Estimates, from a fitted model

Zr₄MnSb₂ has an ML-estimated electrical resistivity that is 222 μΩ cm. Sr₃H₂S₃O₁₀ has an ML-estimated highest phonon frequency ω_max that is 1887 cm⁻¹.